Approximate values from a learned model for known or invented materials (not calculations).

Calculations on Sb4Se4Sr [#164] with ML-r²SCAN yield an Im ε_inter at ħω = 3 eV of 21.4.